According to ML-r2SCAN, amorphous Fe51B22Al14Te13 (remark: a learned potential made the glass) has a density of 6.18 g/cm³. At the ML-r2SCAN+rVV10 level, amorphous W59Si24Y17 oxide (remark: a learned potential made the glass) shows a density of 4.89 g/cm³. According to ML-r2SCAN+rVV10, a-Zn-Ge-Ga-O (cation ratio Zn:Ge:Ga = 64:21:15) (remark: a learned potential made the glass) has a density of 5.19 g/cm³. At the ML-r2SCAN+rVV10 level, a-La22.5Al13.6Hf6.4O38.5N19 (remark: a learned potential made the glass) shows a density of 6.02 g/cm³. According to ML-r2SCAN, Mo-Hf amorphous alloy (13 at.% Hf, balance Mo) (remark: a learned potential made the glass) has a density of 10.59 g/cm³. At the ML-r2SCAN+rVV10 level, a-Hf28.9Y10.1O37.2N23.8 (remark: a learned potential made the glass) shows a density of 8.66 g/cm³. At the ML-r2SCAN+rVV10 level, amorphous Sb36As15S49 (remark: a learned potential made the glass) shows a density of 4.22 g/cm³. At the ML-r2SCAN+rVV10 level, a-Al-Zr-Hf-O (cation ratio Al:Zr:Hf = 59:25:16) (remark: a learned potential made the glass) shows a density of 5.07 g/cm³. According to ML-r2SCAN+rVV10, a-Se-Ge-Sn (29 at.% Ge and 10 at.% Sn, balance Se) (remark: a learned potential made the glass) has a density of 4.62 g/cm³. At the ML-r2SCAN+rVV10 level, a-Ta-Hf-Zr-Si-O (cation ratio Ta:Hf:Zr:Si = 84:7:6:3) (remark: a learned potential made the glass) shows a density of 7.38 g/cm³. According to ML-r2SCAN+rVV10, a-Sb-S-Pb-Se (35 at.% S, 16 at.% Pb and 4 at.% Se, balance Sb) (remark: a learned potential made the glass) has a density of 5.47 g/cm³. According to ML-r2SCAN+rVV10, a-Si-K-P-B-O (cation ratio Si:K:P:B = 50:33:9:8) (remark: a learned potential made the glass) has a density of 2.25 g/cm³. At the ML-r2SCAN+rVV10 level, amorphous Al51Si25Cu24 oxide (remark: a learned potential made the glass) shows a density of 3.32 g/cm³. According to ML-r2SCAN+rVV10, a-W-Mg-O (cation ratio W:Mg = 81:19) (remark: a learned potential made the glass) has a density of 5.35 g/cm³. At the ML-r2SCAN level, amorphous Cu70B16Pd14 (remark: a learned potential made the glass) shows a density of 8.73 g/cm³. At the ML-r2SCAN+rVV10 level, a-Ta26.9Ti3.7O59N10.4 (remark: a learned potential made the glass) shows a density of 7.67 g/cm³.